Machine-learning estimates for real and hypothetical materials.

ML-DFT (r2SCAN) predicts that BeZnSi2P4 in I-4, No. 82 has a universal anisotropy index (5G_V/G_R + K_V/K_R − 6) of 0.37.

ML-DFT (r2SCAN) gives the Dy-Ru-Pd-Ga compound Dy3RuPd2Ga3 in P-62m, No. 189 a universal anisotropy index (5G_V/G_R + K_V/K_R − 6) of 0.44.

ML-r2SCAN+rVV10 predicts that C13H13CuN3O3 in P2_1, No. 4 has a universal anisotropy index (5G_V/G_R + K_V/K_R − 6) of 3.1.

ML-DFT (r2SCAN) predicts that the Zr-Ti-Zn compound Zr4TiZn3 in P4/mmm, No. 123 has a universal anisotropy index (5G_V/G_R + K_V/K_R − 6) of 2.25.